Predictions of a model fitted to DFT (not calculations)

With ML-r²SCAN+rVV10, we obtain for amorphous Ge30Sb28Se42 (remark: a learned potential made the glass) a formation energy per atom of -0.07 eV/atom.
With ML-r²SCAN+rVV10, we obtain for amorphous Zr0.57Al0.32Ta0.11O1.895 (remark: a learned potential made the glass) a formation energy per atom of -3.46 eV/atom.
With ML-r²SCAN+rVV10, we obtain for amorphous Si0.73P0.17Al0.1O2.035 (remark: a learned potential made the glass) a formation energy per atom of -2.86 eV/atom.
Calculations on amorphous W48Si37Sr15 oxide with ML-r²SCAN+rVV10 (remark: a learned potential made the glass) yield a formation energy per atom of -2.62 eV/atom.
With ML-r²SCAN+rVV10, we obtain for amorphous Bi7Ge18Sb9Te66 (remark: a learned potential made the glass) a formation energy per atom of 0.03 eV/atom.
With ML-r²SCAN+rVV10, we obtain for amorphous Hf0.39Zr0.28Te0.26La0.07O1.965 (remark: a learned potential made the glass) a formation energy per atom of -3.02 eV/atom.
With ML-r²SCAN+rVV10, we obtain for amorphous Cr81La19 oxynitride with 17% N (remark: a learned potential made the glass) a formation energy per atom of -2.35 eV/atom.
With ML-r2SCAN, we obtain for amorphous B12Fe76W9Zr3 (remark: a learned potential made the glass) a formation energy per atom of 0.13 eV/atom.
Calculations on amorphous Nb71Mn19Bi10 oxide with ML-r²SCAN+rVV10 (remark: a learned potential made the glass) yield a formation energy per atom of -2.62 eV/atom.
Calculations on amorphous SiAlPYOxNy (Si:Al:P:Y = 35:30:28:7, O:N = 53:47) with ML-r²SCAN+rVV10 (remark: a learned potential made the glass) yield a formation energy per atom of -2.05 eV/atom.
Calculations on amorphous Hf13Nb87 with ML-r2SCAN (remark: a learned potential made the glass) yield a formation energy per atom of 0.15 eV/atom.
Calculations on amorphous W7Te66Se27 with ML-r²SCAN+rVV10 (remark: a learned potential made the glass) yield a formation energy per atom of 0.04 eV/atom.